Rough figures, taken from calculations and perturbed at random

At the approximate HSE06 level, N on O's site next to Ta on Sn's site in rutile SnO2 (remark: N_O–Ta_Sn(+6) may not be converged; the host may rearrange around N_O–Ta_Sn(+6); N_O(+5) can rearrange into a lower defect; N_O(+5) may not be converged; the host may rearrange around N_O(+5)) shows a fixed-charge binding energy (q = +6) of -0.15 eV. According to approximate HSE06, Hf on Ga's site next to Sn on Ga's site in β-Ga2O3 has a defect-pair binding energy for Hf_Ga(+1) + Sn_Ga(+1) → Hf_Ga–Sn_Ga(+2) of -0.46 eV. According to approximate HSE06, the B_Al-Mg_Al pair in wurtzite AlN has a neutral binding energy of 0.72 eV. At the approximate HSE06 level, Ge on Si's site next to interstitial F in α-quartz SiO2 (remark: Ge_Si–F_i(+1) can rearrange into a lower defect; Ge_Si–F_i can rearrange into a lower defect; F_i(+1) can rearrange into a lower defect; F_i can rearrange into a lower defect) shows a binding energy (positive if they attract) (Ge_Si(0) + F_i(+1) → Ge_Si–F_i(+1)) of 0.05 eV. According to approximate HSE06, Sc substituting for Hf beside Ba in place of one Hf atom in monoclinic HfO2 (space group P21/c) has a complex binding energy for total charge -3 of 0.33 eV. At the approximate HSE06 level, a single Y atom replacing Al with C at a site normally held by O as its nearest neighbour in α-Al2O3 (remark: C_O–Y_Al(+4) may not be converged; the host may rearrange around C_O–Y_Al(+4); C_O(+4) may not be converged) shows a defect-pair binding energy for C_O(+4) + Y_Al(0) → C_O–Y_Al(+4) of 1.4 eV. According to approximate HSE06, the 1NN complex of a single Sr atom replacing La with F at a site normally held by O in A-La2O3 has a binding energy of the 0 complex of -0.28 eV. According to approximate HSE06, the Ge-on-Ga substitution next to one C atom in place of a host N atom in wurtzite GaN has a binding energy for all-neutral constituents of 3.73 eV. According to approximate HSE06, a complex of Be replacing a C atom and O replacing a C atom in C (space group Fd-3m) has a complex binding energy, Be_C(-1) + O_C(+1) → Be_C–O_C(0) of 5.9 eV. At the approximate HSE06 level, Sn on Si's site next to interstitial C in silicon shows a binding energy when E_F lies at the conduction band's bottom of 0.67 eV. According to approximate HSE06, Sb on Ge's site next to Sb on Ge's site in Ge-I has a binding energy in the neutral charge state of -0.91 eV. According to approximate HSE06, Al at a site normally held by Sc immediately neighbouring the O vacancy in bixbyite Sc2O3 has a fixed-charge binding energy for Al_Sc(0) + v_O(+2) → Al_Sc–v_O(+2) of 0.27 eV. According to approximate HSE06, the Se_S substitutional defect and a single Ti atom replacing Mo on neighbouring sites in molybdenite (MoS2) (space group P63/mmc) has a Fermi-level-dependent binding energy at mid-gap of -0.28 eV. At the approximate HSE06 level, Li on Be's site next to a vacancy of O in wurtzite BeO (space group P63mc) (remark: Li_Be–v_O(-3) is lower with its parts further apart) shows an association energy for Li_Be(-1) + v_O(-2) → Li_Be–v_O(-3) of -1.2 eV. According to approximate HSE06, carbon replacing an oxygen atom paired with titanium substituting for zirconium in monoclinic ZrO2 (remark: the host may rearrange around C_O–Ti_Zr(+6); C_O–Ti_Zr(+6) may not be converged; C_O(+6) may not be converged) has a stabilization energy of the pair in C_O(+6) + Ti_Zr(0) → C_O–Ti_Zr(+6) of 0.54 eV. At the approximate HSE06 level, the first-neighbour pair formed by substitutional Si on the Ga site and Si occupying one In site in In0.5Ga0.5As, with In and Ga in alternate (001) planes (the real alloy is mostly random) (remark: Si_Ga–Si_In(+2) can rearrange into a lower defect) shows a E_B (neutral) of -0.64 eV.